Surrogate-model predictions

Task: estimate the ML-predicted hybrid DFT (HSE06) result for Br on C's site next to interstitial Cl in 4H-SiC (P63mc).
Answer: Eb for Br_C⁺¹ + Clᵢ⁺¹ → (Br_C-Clᵢ)⁺² (isolated defects minus complex) 0.93 eV

Task: estimate the estimated hybrid DFT (HSE06) result for substitutional carbon on the phosphorus site complexed with substitutional iron on the gallium site in GaP.
Answer: Eb for neutral defects (isolated defects minus complex) 0.24 eV

Q: What does ML-hybrid DFT (HSE06) give for interstitial fluorine complexed with a native gallium interstitial in GaAs?
A: The Eb for Fᵢ⁻¹ + Gaᵢ⁺¹ → (Fᵢ-Gaᵢ)⁰ (isolated defects minus complex) is 0.68 eV.

Q: What does surrogate hybrid DFT (HSE06) give for substitutional magnesium on the aluminum site complexed with substitutional tin on the aluminum site in corundum (Al₂O₃)?
A: The Eb for neutral defects (isolated defects minus complex) is 5.82 eV.

Task: estimate the surrogate hybrid DFT (HSE06) result for Bi on Si's site next to interstitial Fe in diamond cubic Si (Fd-3m).
Answer: Eb for Bi_Si⁺¹ + Feᵢ⁺¹ → (Bi_Si-Feᵢ)⁺² (isolated defects minus complex) -0.37 eV

Q: What does ML-predicted hybrid DFT (HSE06) give for substitutional magnesium on the silicon site complexed with substitutional yttrium on the silicon site in low quartz (SiO₂)?
A: The Eb for Mg_Si⁺¹ + Y_Si⁰ → (Mg_Si-Y_Si)⁺¹ (isolated defects minus complex) is 2.76 eV.

Q: What does ML-estimated hybrid DFT (HSE06) give for substitutional barium on the hafnium site complexed with substitutional iron on the hafnium site in monoclinic HfO₂?
A: The Eb for Ba_Hf⁻² + Fe_Hf⁻¹ → (Ba_Hf-Fe_Hf)⁻³ (isolated defects minus complex) is 0.07 eV.

Task: estimate the ML-hybrid DFT (HSE06) result for Cu on In's site next to Si on In's site in zinc-blende InP (F-43m).
Answer: Eb for Cu_In⁻² + Si_In⁺¹ → (Cu_In-Si_In)⁻¹ (isolated defects minus complex) 0.59 eV

Q: What does ML-predicted hybrid DFT (HSE06) give for substitutional chlorine on the nitrogen site complexed with substitutional gallium on the aluminum site in AlN?
A: The Eb for Cl_N⁺² + Ga_Al⁰ → (Cl_N-Ga_Al)⁺² (isolated defects minus complex) is 0.13 eV.

Task: estimate the surrogate hybrid DFT (HSE06) result for substitutional niobium on the beryllium site complexed with interstitial fluorine in wurtzite BeO (No. 186).
Answer: Eb for n-type limit, EF = Ec (isolated defects minus complex) -0.8 eV

Task: estimate the estimated hybrid DFT (HSE06) result for substitutional tungsten on the zinc site complexed with interstitial cobalt in ZnTe.
Answer: Eb for neutral defects (isolated defects minus complex) 0.79 eV

Task: estimate the ML-hybrid DFT (HSE06) result for P on Zr's site next to Ti on Zr's site in monoclinic ZrO2 (P21/c).
Answer: Eb for P_Zr⁺² + Ti_Zr⁺² → (P_Zr-Ti_Zr)⁺⁴ (isolated defects minus complex) 0.12 eV

Task: estimate the estimated hybrid DFT (HSE06) result for substitutional barium on the zinc site complexed with substitutional nitrogen on the oxygen site in ZnGaInO₄ (No. 10) (ordered mixed crystal).
Answer: Eb for Ba_Zn⁺¹ + N_O⁺⁴ → (Ba_Zn-N_O)⁺⁵ (isolated defects minus complex) 0.41 eV

Q: What does ML-predicted hybrid DFT (HSE06) give for substitutional silver on the indium site complexed with substitutional antimony on the indium site in CuAu-I ordered In₀.₅Ga₀.₅As (ordered mixed crystal)?
A: The Eb for neutral defects (isolated defects minus complex) is 1.78 eV.

Q: What does ML-predicted hybrid DFT (HSE06) give for substitutional aluminum on the cadmium site complexed with interstitial hydrogen in CdTe?
A: The Eb for Al_Cd⁺¹ + Hᵢ⁻¹ → (Al_Cd-Hᵢ)⁰ (isolated defects minus complex) is 0.77 eV.

Q: What does ML-hybrid DFT (HSE06) give for substitutional iodine on the oxygen site complexed with substitutional zirconium on the gallium site in beta-Ga₂O₃?
A: The Eb for I_O⁺¹ + Zr_Ga⁺¹ → (I_O-Zr_Ga)⁺² (isolated defects minus complex) is -0.68 eV.